Estimated by a model fitted to DFT

We ran estimated r2SCAN on migration of the Ti_Si–V_Si pair in fluorite-type nickel disilicide [Fm-3m, no. 225] and found that its migration barrier is 1.89 eV.
When a nearest-neighbor F_i–Sc_Hf pair in polar orthorhombic hafnium(IV) oxide [Pca21, no. 29] is calculated with ML-predicted HSE06, the binding energy (positive if they attract) (Sc_Hf(0) + F_i(0) → Sc_Hf–F_i(0)) is 0.97 eV.
When a nearest-neighbor Na_Hf–In_Zr pair in ordered Hf0.5Zr0.5O2 [Pc, no. 7] (ordered mixed crystal) is calculated with estimated HSE06, the binding energy (positive if they attract) (In_Zr(-1) + Na_Hf(+1) → In_Zr–Na_Hf(0)) is 0.78 eV.
We ran ML-predicted HSE06 on a nearest-neighbor Ti_In–Lu_In pair in cubic diindium trioxide and found that its binding energy (positive if they attract) (Lu_In(0) + Ti_In(+1) → Lu_In–Ti_In(+1)) is 0.07 eV.
We ran estimated HSE06 on a nearest-neighbor Na_W–Cl_S pair in 2H-tungsten(IV) sulfide [P63/mmc, no. 194] and found that its binding energy (positive if they attract) (Cl_S(+1) + Na_W(-2) → Cl_S–Na_W(-1)) is 1.91 eV.
When a nearest-neighbor Sb_Ga–S_O pair in beta-gallium sesquioxide is calculated with estimated HSE06, the binding energy (positive if they attract) (S_O(+4) + Sb_Ga(+2) → S_O–Sb_Ga(+6)) is -2.25 eV.
We ran ML-HSE06 on Ti migration by the interstitial mechanism in SiC [F-43m] (3C, charge +1) and found that its migration barrier is 2.4 eV.
When Mn on Ga's site next to Zr on Ga's site in wurtzite GaN [P63mc] is calculated with ML-HSE06 (remark: shallow levels aren't counted), the transition level above valence band (+2/+1) is 0.41 eV.
When B on In's site next to Br on O's site in InGaZnO4 [P2/m] (an ordered alloy) is calculated with ML-predicted HSE06, the binding energy (positive if they attract) (B_In(+1) + Br_O(+2) → B_In–Br_O(+3)) is 1.25 eV.
We ran surrogate HSE06 on a vacancy of As next to interstitial N in cubic BAs [F-43m] and found that its binding energy (positive if they attract) (v_As(+1) + N_i(-1) → v_As–N_i(0)) is 3.62 eV.
We ran surrogate r2SCAN on Co migration by the interstitial mechanism in Sc2O3 [Ia-3] (bixbyite, charge +3) and found that its migration barrier is 2.18 eV.
When a nearest-neighbor V_Si–Be_Si pair in low quartz (silicon(IV) oxide) is calculated with estimated HSE06, the binding energy (positive if they attract) (between neutral defects) is 2.36 eV.
When Si on O's site next to interstitial N in monoclinic ZrO2 [P21/c] is calculated with estimated HSE06 (remark: shallow levels aren't counted), the transition level above valence band (+5/+3) is 2.19 eV.
When diffusion of interstitial Ti in GaSb (gallium(III) antimonide) (q = +2) is calculated with estimated r2SCAN, the migration barrier is 1.22 eV.
When diffusion of interstitial Fe in GaAs (gallium monoarsenide) (q = 0) is calculated with estimated r2SCAN, the migration barrier is 0.55 eV.
We ran surrogate HSE06 on a nearest-neighbor Sn_Al–B_Al pair in AlN (aluminium nitride) (remark: shallow levels aren't counted) and found that its transition level above valence band (+2/+1) is 0 eV.
When a nearest-neighbor Cr_i–As_Ge pair in Ge (germanium) is calculated with surrogate HSE06, the binding energy (positive if they attract) (between neutral defects) is 0.26 eV.
We ran ML-r2SCAN on diffusion of interstitial Co in rhombohedral lanthanum aluminium oxide [R-3c, no. 167] (q = +1) and found that its migration barrier is 2.19 eV.
When F on O's site next to W on Si's site in HfSiO4 [I41/amd] is calculated with surrogate HSE06 (remark: shallow levels aren't counted), the transition level above valence band (-1/-2) is 6.26 eV.
We ran ML-HSE06 on a nearest-neighbor Zn_Ga–Lu_Ga pair in GaP (gallium monophosphide) and found that its binding energy (positive if they attract) (Lu_Ga(0) + Zn_Ga(-1) → Lu_Ga–Zn_Ga(-1)) is 0.03 eV.
We ran surrogate HSE06 on diffusion of interstitial Co in θ-aluminum(III) oxide [C2/m, no. 12] (q = +3) and found that its migration barrier is 1.3 eV.
We ran ML-predicted HSE06 on S on C's site next to interstitial Co in C [Fd-3m] (remark: shallow levels aren't counted) and found that its transition level above valence band (0/-1) is 4.39 eV.
We ran ML-predicted HSE06 on a nearest-neighbor Ga_Si–C_N pair in beta-trisilicon tetranitride and found that its binding energy (positive if they attract) (Fermi level at the valence band's top) is 0.69 eV.
When migration of the B_Ta–V_Ta pair in bcc elemental tantalum [Im-3m, no. 229] is calculated with ML-estimated r2SCAN, the migration barrier is 1.32 eV.